formula & symmetry & case & theory & remark & result \\
\hline
Be5Ni6B5Pd6 & I4/mmm & (107) surface & ML-DFT-r2SCAN & - & work function Φ 4.92 eV \\
tetragonal Mn$_2$FeCoPt$_2$ & I4mm, tetragonal & - & ML-DFT-r2SCAN & - & shear modulus of elasticity 77 GPa \\
BaGe2SbTe3S & P-1 & - & ML-r2SCAN+rVV10 & - & effective mass of a hole (m*$_h$) 0.63 m0 \\
silica–CaRu interface & - & - & ML-DFT-r2SCAN & a learned potential made the glass; this method failed a lab check & eWF 3.01 eV \\